* amorphous Ge44Te30Si26: ML-r2SCAN+D3 (remark: a learned potential made the glass) formation energy 0.03 eV/atom
* KAg2VO4 (C2/c): ML-DD-RSH-CAM with spin-orbit coupling predicted band gap 4.15 eV
* Ag2CuGeTe2S2 (C2): ML-r2SCAN+rVV10 (remark: without LO-TO splitting) highest zone-center phonon frequency 341 cm-1
* HfN(100) contact to single-layer GaTe: ML-r2SCAN+rVV10 with HSE06 band edges (remark: this method failed a lab check) electron barrier 0.39 eV
* KNbY2O6 (Pna21): ML-DFT (r2SCAN) predicted band gap 4.24 eV
* LiCuIn2Te4 (I-42m): ML-DFT (r2SCAN) electronic permittivity by r2SCAN 8.9
* V12Rh60B(11-20) surface (P-31m): ML-DFT (r2SCAN) work function 4.55 eV
* Sr2CuZn3 (Fmmm): ML-DFT (r2SCAN) formation energy -0.17 eV/atom
* Cs2TeOF4 (P-1): ML-DFT (r2SCAN) hole mass 22.3 m_e
* In2GaAlAs4(102) surface (I-42m): ML-DFT (r2SCAN) ionization energy 5.27 eV
* NaMg2US4 (P2/m): ML-DFT (r2SCAN) mean electron effective mass 0.52 m_e
* HgZn6CdSe8(110) surface (P-42m): ML-r2SCAN+rVV10 surface energy 0.47 J/m2